In place of calculations or measurements, all entries below give a machine-learned model's estimate of what the named method would yield. Some random noise has been added.

The relaxed work of separation that ML-predicted DFT-r2SCAN assigns to Cd(0001) bonded to LiNbO3(11-20) (lithium niobate structure) with 3.7 atoms of boron per square nanometre in between (remark: not checked against measurements) is 0.4 J m⁻².
When a silicon atom occupying a selenium lattice site adjacent to an iron atom occupying a tungsten lattice site in 2H-WSe2 is treated with ML-predicted DFT-HSE06, the pairing energy (neutral defects, energy cost of separating the pair) is about 1.3 eV.
Turning to the W(110)/CaZrO3(001) (orthorhombic perovskite structure) stack with 9.8 atoms/nm² of chromium between the layers (remark: not checked against measurements), the ML-predicted DFT-r2SCAN relaxed film-substrate work of separation amounts to 1.5 J m⁻².
The work of separation (relaxed, with the impurity staying on whichever surface gives the lower energy) that ML-predicted r2SCAN+rVV10 assigns to an interface holding boron at a coverage of 1/4 ML between Pt(111) and O-ended PtCoO2(0001) (delafossite structure) (remark: this method has passed no lab check, and failed one on pairs that react) is about 3.35 J m⁻².
With exchange and correlation described by ML-predicted DFT-HSE06, the binding energy (positive if they attract) (between neutral defects) for the Zr-Re pair (Zrᵢ–Re_Si) in silicon is 2.1 eV.
For WC-ended W2C(110) (ζ-Fe2N structure) covered first with boron at a coverage of 1/4 ML and then with RuAl(110) (remark: this method has passed no lab check, and failed one on pairs that react), the ML-predicted r2SCAN+rVV10 relaxed interfacial work of separation is 4.0 J m⁻².
The ML-predicted DFT-HSE06 data give the binding energy (positive if they attract) (between neutral defects) for the C_i-Li_La complex in A-La2O3 as 2.5 eV.
The ML-predicted DFT-r2SCAN number for the work of separation after relaxation of the Cu(111)/B-ended NbB2(0001) (aluminium diboride structure) junction incorporating 12.0 atoms of zirconium per square nanometre (remark: not checked against measurements) is 3.5 J m⁻².
